Estimated by a model fitted to DFT

[estimated r2SCAN+rVV10] P63/mmc AuSn(0001) on P63mc Ru7B3(0001): work of separation = 3.4 J/m2
[estimated r2SCAN+rVV10] Al3Sc(111) on CdF2(110) (fluorite structure) (remark: this method failed a lab check: a work of adhesion's change between two substrates): work of separation = 1.5 J/m2
[estimated r2SCAN+rVV10] P63/mmc Tm(10-11) on Cmcm ScGe(111): work of separation = 2.4 J/m2
[estimated r2SCAN+rVV10] Cu(001)–B-ended Mo2B(001) (CuAl2 structure) interface (remark: this method has passed no lab check, and failed one on pairs that react): work of separation = 3.6 J/m2
[estimated r2SCAN+rVV10] P21/c Co2Al9(101) on P21/m TaSe3(10-1): work of separation = 0.9 J/m2
[estimated r2SCAN+rVV10] orthorhombic ThSe2(101) with a hexagonal MoC(10-10) overlayer (remark: this method failed a lab check: work of separation): work of separation = 1.1 J/m2
[estimated r2SCAN+rVV10] spinel ZnRh2O4(111) with a hexagonal MoTe2(0001) overlayer: work of separation = 1 J/m2
[estimated r2SCAN+rVV10] Fm-3m Ca(111) on R-3m NaYS2(0001) (remark: this method failed a lab check: work of separation): work of separation = 0.6 J/m2
[estimated r2SCAN+rVV10] Fd-3m HfMo2(110) on Fm-3m KCl(100) (remark: this method failed a lab check: work of separation): work of separation = 0.9 J/m2
[estimated r2SCAN+rVV10] TiAl(101)–NaF(001) (rock salt structure) interface (remark: this method failed a lab check: a work of adhesion's change between two substrates): work of separation = 0.5 J/m2
[estimated r2SCAN+rVV10] orthorhombic PdSi(101) with a cubic ScAl3(110) overlayer: work of separation = 2.7 J/m2
[estimated r2SCAN+rVV10] tetragonal MoSi2(101) with an orthorhombic Mo2C(101) overlayer: work of separation = 4.1 J/m2